Rough figures, taken from calculations and perturbed at random

| Crystal | Symmetry | System | Functional | Remark | Result |
|---|---|---|---|---|---|
| m-HfO2 | - | lanthanum–scandium complex (La(Hf)–Sc(Hf)) | approximate HSE06 | the host may rearrange around La_Hf–Sc_Hf(0) | binding energy of the complex (neutral pair from neutral constituents, energy cost of separating the pair) 1.65 eV |
| monoclinic ZrHfO4 | Pc, No. 7 | scandium–yttrium complex (Sc(Hf)–Y(Hf)), ordered mixed crystal | approximate HSE06 | - | binding energy of the complex (Sc(Hf)^0 + Y(Hf)^0 -> (Sc(Hf)–Y(Hf))^0, energy cost of separating the pair) 0.74 eV |
| 4H-SiC | - | boron–beryllium complex (B(C)–Be(Si)) | approximate HSE06 | B_C–Be_Si can rearrange into a lower defect | binding energy of the complex (neutral pair from neutral constituents, energy cost of separating the pair) 1.86 eV |
| low quartz (SiO2) | - | germanium–copper complex (Ge(Si)–Cu(i)) | approximate HSE06 | - | binding energy of the complex (Fermi energy at mid-gap, energy cost of separating the pair) 0.05 eV |